Q: What does ML-r²SCAN+rVV10 give for Th3PaC4 [P4/mmm]?
A: The shear modulus of elasticity is 81 GPa.

Q: What does ML-r²SCAN+rVV10 with HSE06 band edges give for the point defect O_S in strontium sulfide [Fm-3m] (remark: further charges may be stable)?
A: The ε(0/1+) − E_v is 0.15 eV.

Q: What does ML-r²SCAN give for Y2Te2Se [R-3m]?
A: The bulk modulus B_0 is 19.7 GPa.

Q: What does ML-r²SCAN+rVV10 with HSE06 band edges give for Cu(111)/In2O3(01−12) (corundum type)?
A: The n-type barrier height is -0.03 eV.

Q: What does ML-r²SCAN+rVV10 with HSE06 band edges give for the Zn(10-10)–monolayer BiOI interface (remark: this method failed a lab check)?
A: The n-type barrier height is -0.32 eV.

Task: estimate the ML-r²SCAN with HSE06 band edges result for the point defect Zn_Cu in alpha-BaCu2Se2 (remark: further charges may be stable).
Answer: ε(0/1+) − E_v 1.57 eV

Q: What does ML-HSE give for the point defect Se_i in Ca3TeSe2 [Cc] (remark: further charges may be stable)?
A: The ε(0/1+) − E_v is 0.52 eV.

Q: What does ML-r²SCAN+rVV10 give for Ir(111) on Hf-ended HfB2(0001) (aluminium diboride structure) (remark: this method failed a lab check)?
A: The work of interfacial separation per unit area is 6.30 J m-2.

Q: What does ML-r²SCAN+rVV10 give for Cs3K3Y2Er2F18 [P-1] (remark: without LO-TO splitting)?
A: The highest Γ-point phonon frequency is 503 1/cm.

Task: estimate the ML-r²SCAN+rVV10 result for amorphous titanium lithium oxide (Li/(Ti+Li) = 0.29) (remark: a learned potential made the glass).
Answer: Young's modulus E 110 GPa

Task: estimate the ML-r²SCAN result for the Ti3Zr–a-ZrO2 interface, with 4.5 O/nm² at the interface (remark: a learned potential made the glass).
Answer: work per unit area to separate the interface without relaxation 4.08 J m-2

Task: estimate the ML-r²SCAN result for Co2NiGe2 [Pmma].
Answer: plasma frequency ω_p 3.98 eV